Surrogate-model predictions

{"compound": "3C-SiC", "system": "Zn_C–N_C pair", "method": "ML-HSE06", "pairing energy for N_C (q = +1) + Zn_C (q = +1) ⇌ (N_C-Zn_C) (q = +2) (positive means attraction) [eV]": 0.03}
{"compound": "monoclinic HfO2", "space_group": "P21/c", "system": "migration of the iron interstitial, 3+ charge state", "method": "ML-predicted HSE06", "migration barrier [eV]": 3.37}